formula	space group	method	result
Cd2OS	I-42d	ML-GW (G0W0@HSE06)	estimated spin-orbit-corrected direct band-gap energy 1.71 eV
Er4S3	No. 166	ML-r²SCAN+rVV10	lowest bulk plasmon energy 15.4 eV